formula; space group; method; VB1–VB2 splitting [eV]
trigonal TcNa3Rb2O6; No. 163; ML-DFT (r2SCAN); 0.001
triclinic C3H20Cl2Ru2O5Pt; No. 2; ML-r2SCAN+rVV10; 0.012
trigonal BiSrKCl6; No. 149; ML-r2SCAN+rVV10; 0.595
monoclinic PbWO6Se; No. 5; ML-DFT (r2SCAN); 0.340
AlSrLiF6 (LiSAF); -; ML-r2SCAN+rVV10; 0.000
orthorhombic Al4BaO7; No. 31; ML-DFT (r2SCAN); 0.000
triclinic C14F10S5; No. 2; ML-r2SCAN+rVV10; 0.317
monoclinic C12H12N2O4Te2; No. 15; ML-r2SCAN+rVV10; 0.009
monoclinic Pb2Cu2Sc5Cs3Se12; No. 14; ML-r2SCAN+rVV10; 0.029
Cs2RbNaAg2As2; P2; ML-r2SCAN+rVV10; 0.151
Sr7TaSi2N9; P21/m; ML-DFT (r2SCAN); 0.003
Mg5Sb2OS; P4/mmm; ML-r2SCAN+rVV10; 0.002
trigonal KRbSO4; No. 159; ML-DFT (r2SCAN); 0.001
orthorhombic MgNa2Se2; No. 72; ML-r2SCAN+rVV10; 0.084
tetragonal CdTlNaF6; No. 102; ML-DFT (r2SCAN); 0.001
rhombohedral K2PbSe2O6; No. 166; ML-DFT (r2SCAN); 0.617
monoclinic WAlLa2N5; No. 9; ML-DFT (r2SCAN); 0.102
RbSnCl3; R-3; ML-r2SCAN+rVV10; 0.821
triclinic Pb2PdI6; No. 2; ML-r2SCAN+rVV10; 0.112
hexagonal RbBaCO3F; No. 187; ML-DFT (r2SCAN); 0.345
triclinic C12H19BiCl2N2; No. 2; ML-r2SCAN+rVV10; 0.026
BiOI; P4/nmm; ML-r2SCAN+rVV10; 0.013
monoclinic ordered Cs0.4K0.6H; No. 12; ML-r2SCAN+rVV10; 0.107
rhombohedral Sn4In4Na4AsP7; No. 160; ML-r2SCAN+rVV10; 0.127
tetragonal MgAg2GeSe4; No. 82; ML-DFT (r2SCAN); 0.091
orthorhombic SnAu2SrS4; No. 23; ML-r2SCAN+rVV10; 1.160
triclinic SnCuLa3S6; No. 2; ML-DFT (r2SCAN); 0.102
orthorhombic In8Ti2Ca6O21; No. 33; ML-DFT (r2SCAN); 0.003
orthorhombic RhYO3; No. 62; ML-DFT (r2SCAN); 0.039
NaRb3K2Sb2; P3m1; ML-r2SCAN+rVV10; 0.003
orthorhombic Pb3Zr3K6S8O4; No. 32; ML-r2SCAN+rVV10; 0.046
monoclinic Bi2Au2K3Rb; No. 6; ML-r2SCAN+rVV10; 0.428